1. RhRbP2O7 (110) surface (space group P21/c, #14), from the bulk band edges: ML-HSE06 ionization potential 6.44 eV
2. Zn3AuCa (space group I4mm, #107): ML-r2SCAN bulk modulus 70 GPa
3. Cu2Bi5O12 (space group C2/m, #12): ML-r2SCAN shear modulus 44.2 GPa
4. CaTlIO6 (10-11) surface (space group P312, #149): ML-r2SCAN ionization potential 6.58 eV
5. Pt2Si on 6H-SiC(0001): ML-r²SCAN with HSE06 band edges (remark: this method failed a lab check) electron barrier 1.54 eV
6. Ga2ZnSiAs4 (space group I-42m, #121), Al(Si), at the chemical potential limit most favorable to the defect: ML-r²SCAN with HSE06 band edges (remark: further charges may be stable) formation energy with Fermi level in mid gap -0.26 eV
7. BaB2Se4 (space group Cccm, #66), V(B): ML-r²SCAN+rVV10 with HSE06 band edges (remark: further charges may be stable) transition level above valence band (0/-1) 1.05 eV
8. Al2Zr9Sc (space group P1, #1), V(Zr)⁰, zirconium-rich environment: ML-r2SCAN formation energy 1.75 eV
9. BiSnHf (001) surface (space group P4/nmm, #129): ML-r²SCAN+rVV10 work function 4.67 eV
10. LaAsOS2 (space group P21/c): ML-HSE06 predicted band gap 2.36 eV
11. TiAlLaZnO6 (space group R3, #146), S(i): an ML model of the study of a defect (r²SCAN, against HSE06's band edges) (remark: further charges may be stable) defect's formation energy in mid-gap, under the growth that favours it 5.57 eV
12. ML PtS2/Re (10-10): ML-r²SCAN+rVV10 with HSE06 band edges (remark: this method failed a lab check) electron barrier 1.82 eV